Estimates from a network trained on simulations:

compound, functional, remark, n-type barrier height [eV]
WSi2N4 monolayer on a CoSi2 (110) electrode, ML-r2SCAN+rVV10 with HSE06 band edges, this method failed a lab check, 1.78
monolayer GaSe on NiAl(110), ML-r2SCAN+rVV10 with HSE06 band edges, this method failed a lab check, 1.03
h-BN monolayer on a Ga (010) electrode, ML-r2SCAN+rVV10 with HSE06 band edges, this method failed a lab check, 3.26
PtS2 monolayer on a Cr (110) electrode, ML-r2SCAN+rVV10 with HSE06 band edges, this method failed a lab check, 1.42
monolayer phosphorene on NiAl(110), ML-r2SCAN+rVV10 with HSE06 band edges, this method failed a lab check, 0.46
WSi2N4 monolayer on a Ta2Se electrode, ML-r2SCAN+rVV10 with HSE06 band edges, this method failed a lab check, 0.84
monolayer WSe2 on Ni(111), ML-r2SCAN+rVV10 with HSE06 band edges, this method failed a lab check, 0.83
PtSe2 monolayer on a CoSi2 (111) electrode, ML-r2SCAN+rVV10 with HSE06 band edges, this method failed a lab check, 0.89
monolayer MoSSe (Se side down) on IrO2(110), ML-r2SCAN+rVV10 with HSE06 band edges, this method failed a lab check, 1.71
α-In2Se3 monolayer (tetrahedral In down) on a Ru (0001) electrode, ML-r2SCAN+rVV10 with HSE06 band edges, this method failed a lab check, 0.15
BiOCl monolayer on a Ru (11-20) electrode, ML-r2SCAN+rVV10 with HSE06 band edges, this method failed a lab check, -0.35
monolayer h-BN on Pt(111), ML-r2SCAN+rVV10 with HSE06 band edges, this method failed a lab check, 3.94
PdSe2 monolayer on a RuAl (110) electrode, ML-r2SCAN+rVV10 with HSE06 band edges, this method failed a lab check, 1.00
antimonene monolayer on a Zr (10-10) electrode, ML-r2SCAN+rVV10 with HSE06 band edges, this method failed a lab check, 1.25
ZrSe2 monolayer on a Mg (0001) electrode, ML-r2SCAN+rVV10 with HSE06 band edges, this method failed a lab check, 0.23
MoSSe monolayer (S side down) on an Au (110) electrode, ML-r2SCAN+rVV10 with HSE06 band edges, this method failed a lab check, 0.38
GeSe monolayer on a Ru (0001) electrode, ML-r2SCAN+rVV10 with HSE06 band edges, this method failed a lab check, 0.81
SnO monolayer on a TaC (100) electrode, ML-r2SCAN+rVV10 with HSE06 band edges, this method failed a lab check, 1.30
Sb2Te3 monolayer on a Cd (0001) electrode, ML-r2SCAN+rVV10 with HSE06 band edges, this method failed a lab check, -0.31
antimonene monolayer on an AuAl2 (111) electrode, ML-r2SCAN+rVV10 with HSE06 band edges, this method failed a lab check, 0.73
Bi2Te3 monolayer on an IrO2 (110) electrode, ML-r2SCAN+rVV10 with HSE06 band edges, this method failed a lab check, -0.32
SnS2 monolayer on a TiS2 electrode, ML-r2SCAN+rVV10 with HSE06 band edges, this method failed a lab check, 0.89
α-In2Se3 monolayer (tetrahedral In down) on a Pd (100) electrode, ML-r2SCAN+rVV10 with HSE06 band edges, this method failed a lab check, 0.42
MoTe2 monolayer on a NiSi2 (110) electrode, ML-r2SCAN+rVV10 with HSE06 band edges, this method failed a lab check, 0.81
HfS2 monolayer on a NbN (100) electrode, ML-r2SCAN+rVV10 with HSE06 band edges, this method failed a lab check, 0.25
ZrSe2 monolayer on a Rh (111) electrode, ML-r2SCAN+rVV10 with HSE06 band edges, this method failed a lab check, 0.41
MoSSe monolayer (Se side down) on an In (101) electrode, ML-r2SCAN+rVV10 with HSE06 band edges, this method failed a lab check, 0.55
Bi2Te3 monolayer on a graphite electrode, ML-r2SCAN+rVV10 with HSE06 band edges, this method failed a lab check, -0.40
MoSSe monolayer (Se side down) on a Ru (0001) electrode, ML-r2SCAN+rVV10 with HSE06 band edges, this method failed a lab check, 0.93
PdS2 monolayer on a Cu (111) electrode, ML-r2SCAN+rVV10 with HSE06 band edges, this method failed a lab check, 0.58
PtSe2 monolayer on a Td-WTe2 electrode, ML-r2SCAN+rVV10 with HSE06 band edges, this method failed a lab check, 0.74
monolayer SnSe2 on ZrSiSe, ML-r2SCAN+rVV10 with HSE06 band edges, this method failed a lab check, 0.21